A fitted model's guesses for known or invented materials

ML-r2SCAN+rVV10 run on amorphous In77Ge12B11 oxide (remark: a learned potential made the glass) finished: energy of formation = -1.86 eV atom⁻¹
ML-r2SCAN+rVV10 run on amorphous Ta82Ba18 oxide (remark: a learned potential made the glass) finished: energy of formation = -3.12 eV atom⁻¹
ML-r2SCAN+rVV10 run on Sc-Al-O-N glass (cation ratio Sc:Al = 84:16, N/(N+O) = 0.63) (remark: a learned potential made the glass) finished: energy of formation = -2.42 eV atom⁻¹
ML-r2SCAN+rVV10 run on Ti-Si-O-N glass (cation ratio Ti:Si = 68:32, N/(N+O) = 0.05) (remark: a learned potential made the glass) finished: energy of formation = -3.07 eV atom⁻¹